Estimates from a network trained on simulations for known or invented materials (not first-principles results)

We ran ML-DFT-HSE06 on trigonal Cs$_{2}$Ti$_{6}$O$_{6}$N$_{3}$ (space group P$\bar{3}$) and found that its predicted E$_{g}$ is 0.04 eV.
We ran ML-HSEsol on orthorhombic Tl$_{23}$AgMn$_{4}$Cl$_{32}$ (space group Cmmm) and found that its predicted E$_{g}$ is 3.09 eV.
When triclinic PdCuGe$_{24}$Zn$_{32}$As$_{6}$ (space group P1) is calculated with ML-DFT-HSE06, the predicted E$_{g}$ is 0.00 eV.
We ran ML-HSE06 with spin-orbit coupling on tetragonal ZnGaAl$_{2}$As$_{2}$S$_{2}$ (space group P$\bar{4}$m2) and found that its predicted E$_{g}$ is 0.00 eV.